Estimates from a network trained on simulations for real and hypothetical materials

We ran ML-HSE on ZnGaCrO4 [C2/c] and found that its predicted band gap is 4.28 eV.